Learned estimates of DFT results for possibly hypothetical materials:

Formula  Theory  Remark  Conduction band offset E_c(second layer) − E_c(first layer) [eV]
Ga0.25In0.75As/Ge0.96875Si0.03125 heterojunction, strained to AlAs (110)  ML-HSE06+SOC  this method failed a lab check  0.4
In0.375Al0.625As0.8125P0.1875/Al0.1875Ga0.8125As0.5625Sb0.4375 on In0.75Al0.25As(001)  ML-HSE06+SOC  this method failed a lab check  -0.2
Ga0.75In0.25Sb/AlSb0.625As0.375 heterojunction, strained to In0.75Al0.25As (001)  ML-HSE06+SOC  this method failed a lab check  0.2
GaP0.375As0.625/Ga0.8125In0.1875As heterojunction, strained to AlAs (001)  ML-HSE06+SOC  this method failed a lab check  -0.4
GaSb0.625As0.375/In0.25Al0.75As0.8125Sb0.1875 heterojunction, strained to InP (001)  ML-HSE06+SOC  this method failed a lab check  0.3
Al0.9375Ga0.0625As/InSb0.0625P0.9375 on GaAs(001)  ML-HSE06+SOC  this method failed a lab check  -0.4
GaAs0.4375Sb0.5625/In0.4375Ga0.5625As0.8125P0.1875 on GaSb(001)  ML-HSE06+SOC  this method failed a lab check  -0.3
MgTe0.25Se0.75/MgTe0.125Se0.875 heterojunction, strained to ZnS0.25Te0.75 (001)  ML-HSE06+SOC  this method failed a lab check  -0.1
Al0.125Ga0.875As0.625P0.375/Al0.8125Ga0.1875P on GaAs(110)  ML-HSE06+SOC  this method failed a lab check  -0.3
Ga0.6875In0.3125As/Ga0.625Al0.375As heterojunction, strained to AlAs (001)  ML-HSE06+SOC  this method failed a lab check  0.6
In0.4375Al0.1875Ga0.375P/In0.1875Al0.8125As0.875P0.125 heterojunction, strained to In0.25Ga0.75As (001)  ML-HSE06+SOC  this method failed a lab check  0.0
Hg0.0625Zn0.6875Cd0.25Se/Ga0.0625Al0.9375As heterojunction, strained to GaAs (110)  ML-HSE06+SOC  this method failed a lab check  0.5
InAs/Cd0.75Mg0.25S on AlAs0.5625Sb0.4375(110)  ML-HSE06+SOC  this method failed a lab check  0.3
InP/In0.9375Ga0.0625P on AlSb(001)  ML-HSE06+SOC  this method failed a lab check  0.0
gallium arsenide/In0.375Al0.4375Ga0.1875P heterojunction, strained to GaAs (001)  ML-HSE06+SOC  this method failed a lab check  0.1
Al0.75In0.25N/In0.125Al0.625Ga0.25N heterojunction, strained to ZnO (0001)  ML-HSE06+SOC  this method failed a lab check  0.2
In0.125Al0.8125Ga0.0625N/Ga0.75In0.25N heterojunction, strained to GaN (10−10)  ML-HSE06+SOC  this method failed a lab check  -1.0
Ga0.5In0.5As/gallium arsenide heterojunction, strained to GaP0.625Sb0.375 (001)  ML-HSE06+SOC  this method failed a lab check  0.3
CdS/InAs0.25P0.75 on In0.5Al0.5As(001)  ML-HSE06+SOC  this method failed a lab check  0.1
Ga0.5Al0.5As/Mg0.1875Zn0.8125Se heterojunction, strained to GaP (001)  ML-HSE06+SOC  this method failed a lab check  0.0
Ga0.0625Al0.9375N/Ga0.875In0.125N heterojunction, strained to GaN (10−10)  ML-HSE06+SOC  this method failed a lab check  -1.3
gallium arsenide/Zn0.3125Mg0.6875S0.5Se0.5 heterojunction, strained to AlAs (001)  ML-HSE06+SOC  this method failed a lab check  0.3
In0.6875Al0.3125As0.875Sb0.125/Zn0.875Cd0.125S0.5Se0.375Te0.125 heterojunction, strained to AlAs0.375Sb0.625 (001)  ML-HSE06+SOC  this method failed a lab check  0.3
In0.875Ga0.125As/In0.375Ga0.625As on GaAs(001)  ML-HSE06+SOC  this method failed a lab check  0.3